Surrogate-model predictions

Crystal & Space group & System & Functional & Long-range migration barrier [eV] \\
\hline
LaAlO3 & R-3c & interstitial Fe diffusion, rhombohedral, charge 0 & ML-r2SCAN & 1.31 \\